Estimated by a model fitted to DFT

The +1 state of K atom at an interstitial site in germanium was studied in ML-r2SCAN, where its migration barrier equals 1.29 eV. Within ML-r2SCAN, the Ba_Al-V_Al pair in the -4 charge state in Al2O3 (corundum) is found to have a migration barrier of 2.75 eV. The Zn_Cu–V_Cu complex in fcc Cu was studied in ML-predicted r2SCAN, where its rate-limiting migration barrier equals 0.81 eV. Within estimated HSE06, the -4 state of vacancy-mediated Be_B (V_B partner) in BN (zinc-blende) is found to have a migration barrier of 2.95 eV. Within ML-r2SCAN, Cu substituting In and migrating via a In vacancy with charge -4 in bixbyite In2O3 is found to have an activation energy for migration of 1.85 eV. Sb_Al + V_Al complex with charge -1 in AlN (wurtzite) was studied in ML-predicted r2SCAN, where its long-range migration barrier equals 3 eV. Within estimated HSE06, vacancy-mediated Ca_Al (V_Al partner) in the -4 charge state in zinc-blende AlAs is found to have a migration energy of 2.16 eV. Within estimated r2SCAN, Sc substituting Ga and migrating via a Ga vacancy carrying total charge +3 in GaSb (zinc-blende) is found to have an activation energy for migration of 1.7 eV. Within ML-r2SCAN, Ru interstitial in charge state +1 in ZnO (wurtzite) is found to have a migration energy of 0.91 eV. Interstitially diffusing Cu in charge state +3 in SrTiO3 (I4/mcm) (tetragonal) was studied in ML-r2SCAN, where its migration barrier equals 1.8 eV. Within estimated r2SCAN, Ag-site Mo with an adjacent Ag vacancy in fcc Ag is found to have a migration barrier of 0.72 eV. Within ML-predicted r2SCAN, the interstitial Br atom [+3] in ZnSe (zinc-blende) is found to have a rate-limiting migration barrier of 1.25 eV. Zr_int carrying total charge 0 in ZnTe (zinc-blende) was studied in ML-predicted r2SCAN, where its hopping barrier for long-range diffusion equals 1.36 eV. Within ML-predicted HSE06, the +2 state of mobile interstitial Sn in ZrO2 (P21/c) (monoclinic) is found to have a hopping barrier for long-range diffusion of 2.37 eV. Substitutional C on the O sublattice diffusing with a O vacancy carrying total charge -2 in Y3Al5O12 (Ia-3d) (garnet) was studied in estimated HSE06, where its hopping barrier for long-range diffusion equals 3.67 eV. Within ML-predicted HSE06, interstitial In atoms carrying total charge +1 in HfO2 (P21/c) (monoclinic) is found to have a migration barrier of 2.22 eV. Substitutional Ga on the Si sublattice diffusing with a Si vacancy in NiSi2 (fluorite-type) was studied in estimated r2SCAN, where its migration barrier equals 1.92 eV. Hf migration by the vacancy mechanism in Y2O3 (Ia-3) (bixbyite, on Y's site, paired with a vacancy of Y, charge -2) was studied in ML-predicted r2SCAN, where its migration barrier equals 3.23 eV. S migration by the interstitial mechanism in SiC (F-43m) (3C, charge +1) was studied in surrogate HSE06, where its hopping barrier for long-range diffusion equals 1.91 eV. Within ML-estimated r2SCAN, Mo_int with charge +3 in rutile GeO2 is found to have a diffusion barrier of 1.6 eV. B(i), q = +1 in SiO2 (α-quartz) was studied in estimated r2SCAN, where its activation energy for migration equals 1.66 eV. Within surrogate r2SCAN, interstitial Re diffusion in ZrSiO4 (I41/amd) (zircon-type, charge +2) is found to have a migration enthalpy of 1.27 eV. Within ML-r2SCAN, K hopping via vacancies in TaN (P-6m2) (WC-type, on Ta's site, paired with a vacancy of Ta) is found to have a migration energy of 3.85 eV. Barium migration by the vacancy mechanism in Si (Fd-3m) (diamond-cubic, on Si's site, paired with a vacancy of Si, charge +2) was studied in ML-r2SCAN, where its diffusion barrier equals 2.6 eV. As substituting Ti and migrating via a Ti vacancy in TiN (rock-salt) was studied in ML-r2SCAN, where its kinetic barrier to long-range diffusion equals 3.44 eV. The +1 state of the interstitial Ni atom in diamond was studied in ML-predicted HSE06, where its migration barrier equals 0.46 eV. F migration by the vacancy mechanism in GaAs (F-43m) (zinc-blende, on As's site, paired with a vacancy of As, charge +1) was studied in ML-r2SCAN, where its long-range migration barrier equals 2.51 eV. Within surrogate r2SCAN, I on the O site paired with a O vacancy in the +1 charge state in MgO (Fm-3m) (rock-salt) is found to have a migration enthalpy of 4.54 eV. Within ML-HSE06, the I_P-V_P pair with charge +1 in GaP (zinc-blende) is found to have an energy barrier for diffusion (excluding formation) of 3.11 eV. The +1 state of Br(i) in CaF2 (fluorite-type) was studied in surrogate r2SCAN, where its diffusion barrier equals 1.11 eV. Mobile interstitial Mn [+2] in SiGe, ordered as zinc blende (the real alloy is random) was studied in surrogate HSE06, where its long-range migration barrier equals 0.75 eV. Within surrogate r2SCAN, diffusing Ga interstitials, q = +1 in LiTaO3 (rhombohedral) is found to have a diffusion barrier of 1.23 eV.